Surrogate-model predictions

| formula | symmetry | system | functional | result |
|---|---|---|---|---|
| wurtzite AlN | P63mc | Se on N's site next to a vacancy of Al | ML-predicted HSE06 | binding energy (positive if they attract) (Se_N(+1) + v_Al(+1) → Se_N–v_Al(+2)) 3.71 eV |
| bixbyite In2O3 | Ia-3 | I on O's site next to Mg on In's site | ML-HSE06 | binding energy (positive if they attract) (Fermi level at the conduction band's bottom) 1.02 eV |